Estimated by a model fitted to DFT

compound; space group; system; theory; remark; result
alpha-quartz SiO2; -; sodium–magnesium complex (Na_{Si}–Mg_{Si}); surrogate HSE06; shallow levels aren't counted; (−/2−) double acceptor level above the valence band 3.97 eV
zinc-blende SiGe; -; vacancy–scandium complex (V_{Ge}–Sc_{Ge}), an ordered alloy; estimated HSE06; -; binding energy Eb (Sc_{Ge}^- + V_{Ge}^0 + h⁺ ⇌ (Sc_{Ge}-V_{Ge})^0, isolated defects minus complex) 0.86 eV
wurtzite GaN; P6_3mc, hexagonal; zinc–yttrium complex (Zn_{Ga}–Y_{Ga}); ML-estimated HSE06; -; binding energy Eb (Y_{Ga}^0 + Zn_{Ga}^0 ⇌ (Y_{Ga}-Zn_{Ga})^0, isolated defects minus complex) 0.12 eV
bixbyite In2O3; Ia-3, cubic; iron–vacancy complex (Fe_{i}–V_{O}); surrogate HSE06; -; binding energy Eb (V_{O}^2+ + Fe_{i}^+ ⇌ (V_{O}-Fe_{i})^3+, isolated defects minus complex) -0.51 eV
A-type La2O3; -; zinc–yttrium complex (Zn_{La}–Y_{La}); ML-HSE06; -; binding energy Eb (neutral pair from neutral constituents, isolated defects minus complex) 0.15 eV
beta-Ga2O3; -; niobium–aluminum complex (Nb_{Ga}–Al_{Ga}); surrogate HSE06; -; binding energy Eb (EF at midgap, isolated defects minus complex) 0.04 eV
m-HfO2; -; titanium–rhenium complex (Ti_{Hf}–Re_{Hf}); estimated HSE06; -; binding energy Eb (Re_{Hf}^+ + Ti_{Hf}^0 ⇌ (Re_{Hf}-Ti_{Hf})^+, isolated defects minus complex) 0.07 eV
InGaZnO4; P2/m, monoclinic; tin–silicon complex (Sn_{Ga}–Si_{In}), an ordered alloy; surrogate HSE06; -; binding energy Eb (neutral pair from neutral constituents, isolated defects minus complex) -0.22 eV
diamond-cubic Ge; Fd-3m, cubic; sulfur–palladium complex (S_{Ge}–Pd_{Ge}); surrogate HSE06; -; binding energy Eb (Pd_{Ge}^0 + S_{Ge}^2+ ⇌ (Pd_{Ge}-S_{Ge})^2+, isolated defects minus complex) 1.04 eV
BN; P63/mmc; I migration by the vacancy mechanism, hexagonal, on N's site, paired with a vacancy of N, charge +1; surrogate r²SCAN; -; migration barrier 5.69 eV
Sc2O3; Ia-3, cubic; F_{i} migration, bixbyite, q=-1; ML-HSE06; -; migration barrier 1.49 eV
HfZrO4; Pc, monoclinic; selenium–indium complex (Se_{O}–In_{Hf}), an ordered alloy; surrogate HSE06; -; binding energy Eb (In_{Hf}^- + Se_{O}^4+ ⇌ (In_{Hf}-Se_{O})^3+, isolated defects minus complex) 1.35 eV